Approximate values from a learned model for known or invented materials.

ML-r2SCAN with HSE06 band edges run on BiAlN2 (Pmc21), N on Bi's site (remark: further charges may be stable) finished: transition level ε(0/1-) measured from the VBM = 1.2 eV
ML-r2SCAN run on (10-13)-oriented trigonal Cd2Hf3B4 surface (P-3m1, #164) finished: vacuum work function = 4.0 eV